Rough figures, taken from calculations and perturbed at random

The 1NN complex of a vacant O site with a vacancy on the O sublattice in m-HfO2 was studied in approximate HSE06, where its defect-pair binding energy for v_O(+1) + v_O(+1) → v_O–v_O(+2) equals -0.13 eV.